Estimated by a model fitted to DFT

Q: What does estimated HSE06 give for the $\mathrm{Be_{i}}$–$\mathrm{B_{Si}}$ complex in 3C-silicon carbide (F-43m)?
A: The binding energy (positive if they attract) (Fermi level at the valence band's top) is 2.27 eV.